Estimates for ideal, clean interfaces

Compound, Functional, Remark, Ideal work of separation [J/m^2]
Ir4Si5(001)/WTe2(001) interface, ML-predicted r2SCAN+rVV10, -, 1.05
TiC(100)/AgScO2(01-12) interface, ML-predicted r2SCAN+rVV10, this method failed a lab check: work of separation, 0.85
Al(111)/LaTe(100) interface, ML-predicted r2SCAN+rVV10, -, 1.11
TaB2(10-11)/TiB2(0001) interface, ML-predicted r2SCAN+rVV10, -, 5.51
hexagonal C(0001)/YB6(110) interface, ML-predicted r2SCAN+rVV10, -, 0.59
MgPd(100)/CaTe(100) interface, ML-predicted r2SCAN+rVV10, this method failed a lab check: work of separation, 1.53
Ag(111) on NiSi(111) (MnP structure), ML-predicted r2SCAN+rVV10, "this method has passed no lab check, and failed one on pairs that react", 2.16
Te(10-10)/Ba2BiSbO6(10-14) interface, ML-predicted r2SCAN+rVV10, -, 0.34